RaVO₆As in P2₁/c, monoclinic, (100) surface plane, from the bulk band edges
functional: ML-DFT-r2SCAN
ionization energy: 7.2 eV

PbZnMnCl6 in Cmc21
functional: ML-r2SCAN+U
hole mass: 4 m_e

interface of InₓGa₁₋ₓAs (x = 0.5) with InAs on AlSb(001)
functional: ML-HSE06+SOC
remark: this method failed a lab check
electron barrier from the first layer into the second: -0.1 eV

Re₃Ni intermetallic in Pmmn, orthorhombic, (001) surface plane
functional: ML-r2SCAN+rVV10
surface energy: 3.2 J/m2